Formula & Symmetry & Functional & Remark & Highest zone-center phonon [cm-1] \\
\hline
Sr3Y4O9 & P2/m & ML-r2SCAN0 & without LO-TO splitting & 656 \\
RuPSe & P2 & ML-r2SCAN+rVV10 & without LO-TO splitting & 422 \\